Estimates, from a fitted model

Table. ML-estimated stiffness coefficient C44 [GPa].
Sr7H12Br2: 25
InAlCu2: 54
SmCuAgF6: 25
AsV2: 80
Ge0.99In0.01: 56
CsSmTe2: 18
K5H2Pt2F15: 12
GaPSe4: 24
Cd2Si (Fm-3m): 33
Sn3Te: 19
K7Zn4F15: 20
Lu3Pd4: 36
MgSi3Sb2Pb3O15: 46
V4Cd4Au6O23: 32
Ag0.49Ge0.51: 30
terbium ruthenate pyrochlore: 90
Mn3V2(SnO4)3: 60
MgGe2: 25
YNi2GeB2: 73
Ni54V23Ga23: 110
Zr0.96La0.04: 31
Sr2GdTaO6: 71
Sr(AsO3)2 (Pa-3, no. 205): 47
Zr0.2Ti0.8W2O8: 30